Surrogate-model predictions

We ran ML-estimated r²SCAN+rVV10 on Fd-3m ScNi2(111) on P21/c MoO2(100) and found that its interface separation energy is 3.02 J m-2.

We ran ML-estimated r²SCAN+rVV10 on Ca(001) on IrO2(110) (rutile structure) (remark: this method has passed no lab check, and failed one on pairs that react) and found that its work of interfacial separation per unit area is 3.9 J m-2.

When P6_222 TaGe2(10-11) grown on P2_1 HfZrO4(001) [ferroelectric hafnia (100)] is calculated with ML-estimated r²SCAN+rVV10 (remark: this method failed a lab check: work of separation), the interface separation energy is 1.26 J m-2.

When Pm-3m TbZn(100) grown on Pm-3m ZrRh3(100) is calculated with ML-estimated r²SCAN+rVV10, the interface separation energy is 4.53 J m-2.

We ran ML-estimated r²SCAN+rVV10 on Ca(111)/CaMoO4(112) (remark: this method failed a lab check: a work of adhesion's change between two substrates) and found that its work of interfacial separation per unit area is 1.55 J m-2.

We ran ML-estimated r²SCAN+rVV10 on Fd-3m Ge(111) grown on P4mm BaTiO3(100) and found that its interface separation energy is 0.93 J m-2.

When Fm-3m NbC(100) grown on I4/mcm Mo5Ge3(110) is calculated with ML-estimated r²SCAN+rVV10, the interface separation energy is 2.63 J m-2.

We ran ML-estimated r²SCAN+rVV10 on P-6m2 WN(10-12) grown on R-3c Zr3O(0001) and found that its interface separation energy is 4.52 J m-2.

We ran ML-estimated r²SCAN+rVV10 on Cmcm ZrTe5(010) grown on P4_12_12 Ti5Si4(100) and found that its interface separation energy is 1.42 J m-2.

When CuZn(110)/NbN(110) is calculated with ML-estimated r²SCAN+rVV10 (remark: this method has passed no lab check, and failed one on pairs that react), the work of interfacial separation per unit area is 2.7 J m-2.

We ran ML-estimated r²SCAN+rVV10 on P6_3/m Nb3Se4(10-10) grown on Im-3m W(100) and found that its interface separation energy is 2.68 J m-2.

We ran ML-estimated r²SCAN+rVV10 on Pm-3m AuZn(100) on I-4 BPO4(100) (remark: this method failed a lab check: work of separation) and found that its interface separation energy is 0.46 J m-2.